Ba3Cd2GeRhAu2 (Imm2, orthorhombic) | ML-r2SCAN+rVV10 | formation energy from the elements -0.57 eV atom⁻¹
Ga5C4 (gallium carbide) (P-1, triclinic) | ML-r²SCAN | formation energy from the elements 0.09 eV atom⁻¹
In6NP5 (P31m, trigonal) | ML-r2SCAN+rVV10 | formation energy from the elements -0.26 eV atom⁻¹
Ti2Si (Immm) | ML-r²SCAN | formation energy from the elements -0.61 eV atom⁻¹